According to ML-r2SCAN meta-GGA, O16 Si7 Tc1 (space group #1) has a heat of formation of -2.75 eV/atom.